Surrogate-model predictions

- Pnma TiSi(210) on Fm-3m HoN(100): ML-r2SCAN+rVV10 (remark: this method failed a lab check: work of separation) work per unit area to separate the interface into two free surfaces 1.9 J m-2
- Au (111)/N-terminated Ta₂N (11−21) (ε-Fe2N type) interface: ML-r2SCAN+rVV10 (remark: this method has passed no lab check, and failed one on pairs that react) reversible work per unit area to separate the interface into two free surfaces 1.52 J m-2
- W (110)/B-terminated ZrB₂ (0001) (aluminium diboride type) interface: ML-r2SCAN+rVV10 (remark: this method has passed no lab check, and failed one on pairs that react) reversible work per unit area to separate the interface into two free surfaces 6.11 J m-2
- V₂O₅ (001) [P2₁/m]/La₂O₂S (0001) [P-3m1]: ML-r2SCAN+rVV10 work per unit area to separate the interface into two free surfaces 0.53 J m-2
- NbIr₃ (111) [Pm-3m]/YMg (111) [Pm-3m]: ML-r2SCAN+rVV10 work per unit area to separate the interface into two free surfaces 3.65 J m-2
- Cmcm ScSi(010) on Immm V3B4(112): ML-r2SCAN+rVV10 work per unit area to separate the interface into two free surfaces 2.95 J m-2
- BeAl₂O₄ (100) [Pnma]/C (110) [Fd-3m]: ML-r2SCAN+rVV10 work per unit area to separate the interface into two free surfaces 1.48 J m-2
- LaGa₂ (0001) [P6/mmm]/InSbS₃ (001) [Pnma]: ML-r2SCAN+rVV10 (remark: this method failed a lab check: work of separation) work per unit area to separate the interface into two free surfaces 2.42 J m-2
- NaCl (100) [Fm-3m]/CaCN₂ (01-12) [R-3m]: ML-r2SCAN+rVV10 work per unit area to separate the interface into two free surfaces 0.32 J m-2
- Ir (110) [Fm-3m]/Ca₄Bi₂O (001) [I4/mmm]: ML-r2SCAN+rVV10 (remark: this method failed a lab check: work of separation) work per unit area to separate the interface into two free surfaces 2.15 J m-2
- ZrB₁₂ (100) [Fm-3m]/InPO₄ (011) [Cmcm]: ML-r2SCAN+rVV10 (remark: this method failed a lab check: work of separation) work per unit area to separate the interface into two free surfaces 2.06 J m-2
- TmIn₃ (100) [Pm-3m]/Ti₄O₅ (001) [I4/m]: ML-r2SCAN+rVV10 work per unit area to separate the interface into two free surfaces 2.06 J m-2
- Pa-3 MgSe2(110) on P42/m PdS(110): ML-r2SCAN+rVV10 work per unit area to separate the interface into two free surfaces 0.73 J m-2
- Ti₃O (0001) [P-31c]/TaNi₂ (110) [I4/mmm]: ML-r2SCAN+rVV10 work per unit area to separate the interface into two free surfaces 4.74 J m-2
- YNi₂ (111) [Fd-3m]/MgCl₂ (0001) [P-3m1]: ML-r2SCAN+rVV10 (remark: this method failed a lab check: work of separation) work per unit area to separate the interface into two free surfaces 0.39 J m-2
- NdGa₂ (10-12) [P6/mmm]/Ta (110) [Im-3m]: ML-r2SCAN+rVV10 work per unit area to separate the interface into two free surfaces 3.15 J m-2
- InSe (0001) [R3m]/RbBr (100) [Fm-3m]: ML-r2SCAN+rVV10 work per unit area to separate the interface into two free surfaces 0.19 J m-2
- NbPd₃ (001) [I4/mmm]/TiAlN₂ (001) [P4/mmm] [rock salt (100)]: ML-r2SCAN+rVV10 work per unit area to separate the interface into two free surfaces 3.02 J m-2
- Pm-3m ScAl3(100) on P63/mmc Zr(0001): ML-r2SCAN+rVV10 work per unit area to separate the interface into two free surfaces 3.69 J m-2
- 6H SiC (0001)A/CaH₂ (001) [Pnma]: ML-r2SCAN+rVV10 work per unit area to separate the interface into two free surfaces 1.88 J m-2
- Pmmn TaNi3(001) on Pm-3m SrTiO3(110): ML-r2SCAN+rVV10 (remark: this method failed a lab check: work of separation) work per unit area to separate the interface into two free surfaces 1.58 J m-2
- InGaO₃ (0001) [P6₃/mmc]/La₂O₃ (01-11) [P-3m1]: ML-r2SCAN+rVV10 work per unit area to separate the interface into two free surfaces 1.18 J m-2
- K (110)/ZnO (11−20) (wurtzite type) interface: ML-r2SCAN+rVV10 (remark: this method failed a lab check: a work of adhesion's change between two substrates) reversible work per unit area to separate the interface into two free surfaces 0.77 J m-2
- CaCN₂ (11-20) [R-3m]/MgCl₂ (0001) [P-3m1]: ML-r2SCAN+rVV10 work per unit area to separate the interface into two free surfaces 0.29 J m-2
- Sn (100)/W₂B (101) (CuAl2 type) interface: ML-r2SCAN+rVV10 (remark: this method has passed no lab check, and failed one on pairs that react) reversible work per unit area to separate the interface into two free surfaces 2.92 J m-2
- P41212 Ti5Si4(101) on C2/m NbAs2(20-1): ML-r2SCAN+rVV10 work per unit area to separate the interface into two free surfaces 2.78 J m-2
- Pa-3 CuS2(100) on Fm-3m ZrN(100): ML-r2SCAN+rVV10 work per unit area to separate the interface into two free surfaces 2.08 J m-2
- Pb (100) [Fm-3m]/NiS (02-21) [R3m]: ML-r2SCAN+rVV10 work per unit area to separate the interface into two free surfaces 1.07 J m-2
- HfSiS (001) [P4/nmm]/Si₂N₂O (110) [Cmc2₁]: ML-r2SCAN+rVV10 (remark: this method failed a lab check: work of separation) work per unit area to separate the interface into two free surfaces 1.47 J m-2
- Sr₂Ru₃O₁₀ (10-1) [C2/m]/Rh₂P (100) [Fm-3m]: ML-r2SCAN+rVV10 work per unit area to separate the interface into two free surfaces 2.86 J m-2
- Ba(110) on Mo-ended Mo2B(001) (CuAl2 structure): ML-r2SCAN+rVV10 (remark: this method has passed no lab check, and failed one on pairs that react) reversible work per unit area to separate the interface into two free surfaces 1.95 J m-2
- Zr₂InN (0001) [P6₃/mmc]/Fe₂B (101) [I4/mcm]: ML-r2SCAN+rVV10 work per unit area to separate the interface into two free surfaces 4.4 J m-2